Rough figures, taken from calculations and perturbed at random

approximate HSE06 predicts that a nearest-neighbor pair of an extra, interstitial Li atom and N at an O site in m-HfO2 has a binding energy (positive if they attract) (N_O(+1) + Li_i(+1) → N_O–Li_i(+2)) of -0.15 eV.